Estimated by a model fitted to DFT

Task: estimate the ML-HSE06 result for a complex of a tin-on-indium substitution and lithium in an interstitial position (Sn$_{In}$–Li$_{i}$) in CuAu-I ordered InGaAs$_{2}$ (ordered alloy).
Answer: pairing energy (energy cost of separating the pair) for neutral defects -0.35 eV

Q: What does ML-predicted HSE06 give for a complex of a ruthenium-on-carbon substitution and nitrogen in an interstitial position (Ru$_{C}$–N$_{i}$) in 4H-SiC (remark: shallow levels aren't counted)?
A: The E(+2/+1) - E$_{VBM}$ is 1.17 eV.

Task: estimate the surrogate HSE06 result for a complex of a phosphorus-on-hafnium substitution and a sulfur-on-oxygen substitution (PHf–SO) in baddeleyite-type HfO$_{2}$.
Answer: pairing energy (energy cost of separating the pair) for neutral defects 1.46 eV

Task: estimate the ML-HSE06 result for a complex of a fluorine-on-oxygen substitution and a tin-on-aluminum substitution (FO–SnAl) in α-Al$_{2}$O$_{3}$ (remark: shallow levels aren't counted).
Answer: E(+2/0) - E$_{VBM}$ 4.84 eV